ML-r²SCAN gives RbSr4(GaO3)3 (space group Ama2) (remark: without LO-TO splitting) a highest zone-center phonon of 722 cm-1.
ML-r2SCAN+rVV10 with HSE06 band edges gives I4/mmm Sr2TiO4(001) on I-42m Cu2CdGeTe4(001) a valence offset (film less substrate) of -1.9 eV.
ML-r²SCAN gives orthorhombic Nd6Al8ZnRh6 (space group Cmcm) a bulk modulus of 99 GPa.
ML-r²SCAN gives a neutral Ta monovacancy (V_Ta) in cubic Hf3TaMnN3 (space group Pm-3m) (Ta-rich regime) a formation energy of 1.3 eV.
ML-r2SCAN+rVV10 predicts that amorphous Zn54Al46 oxide (remark: a learned potential made the glass) has a formation energy of -2.4 eV/atom.
ML-r²SCAN gives BiAlTa2O8 (space group P-1) an electronic permittivity of 4.9.
an ML model of a dielectric-dependent hybrid + SOC gives a β-Al0.75In0.5Ga0.75O3/β-Al1.25In0.5Ga0.25O3 heterostructure on a (001) β-AlGaO3 substrate (remark: this method failed a lab check) an electron barrier from the first layer into the second of 0.4 eV.
ML-r2SCAN+rVV10 gives tetragonal Ir2Si3S3 (space group I4_1/a) (temperature: 300) a mean lattice thermal conductivity with one isotope of each element at 300 K by the Boltzmann equation in r2SCAN of 20 W/(m K).
ML-r2SCAN+rVV10 predicts that Ca2Au2SbAs (space group Pm) has a predicted band gap of 0.0 eV.
ML-r²SCAN gives a (10-11)-oriented surface of trigonal LiHfTi2S6 (space group P-31m) a surface energy of 0.4 J/m2.
ML-r²SCAN predicts that tetragonal VFe5Al4 (space group P4/mmm) has a plasma frequency of 2.5 eV.
ML-r2SCAN+rVV10 predicts that CsCl-type YAg(110) grown on cubic CoSi(100) (remark: this method failed a lab check) has a work of separation of 2.9 J/m².
ML-r2SCAN+rVV10 with HSE06 band edges predicts that cubic PbS(111) with a NaCl-type NaH(100) overlayer has a valence offset (film less substrate) of -1.5 eV.
ML-r²SCAN predicts that the (100) surface of ZrCu2P2 (space group Pnma) has a surface energy of 1.0 J/m2.
ML-r²SCAN gives Zr3Mo on an amorphous HfO2 substrate, with 2 O/nm² at the interface (remark: a learned potential made the glass) a unrelaxed work of separation of 3.6 J/m².
ML-HSE gives orthorhombic SnB2O5 (space group Pbcn) a predicted band gap of 5.1 eV.
ML-r2SCAN+rVV10 predicts that trigonal MgCsNpI6 (space group P-31c) has a predicted band gap of 2.0 eV.
ML-r2SCAN+rVV10 predicts that amorphous Ge14S61Sb25 (remark: a learned potential made the glass) has a Young's modulus of 18 GPa.
ML-r²SCAN gives LiGaS2 (space group I-42d) an electronic permittivity by r2SCAN of 4.6.
ML-r²SCAN gives orthorhombic Ta3Fe6BeSi2 (space group Immm) a bulk modulus of 234 GPa.
ML-r2SCAN+rVV10 predicts that amorphous Al0.69Y0.2Si0.11OxNy (N/(N+O) = 0.16) (remark: a learned potential made the glass) has a density of 3.6 g/cm³.
ML-r²SCAN gives orthorhombic SnGe2Te3 (space group Immm) a predicted band gap of 0.1 eV.
ML-r²SCAN gives orthorhombic BeZnP4 (space group P2_12_12_1) an electronic permittivity by r2SCAN of 9.
ML-r²SCAN predicts that orthorhombic Cs2ZnTiS4 (space group Fddd) has an electron effective mass of 3 m_e.